Surrogate-model predictions

Calculations on a H–W defect pair (Hᵢ–W_Ge) in alpha-quartz germanium dioxide (space group P3₁21, no. 152) with estimated HSE06 hybrid DFT yield a pair binding energy (energy released on pairing) for Fermi level at the host's own trapped hole's level of -1.11 eV.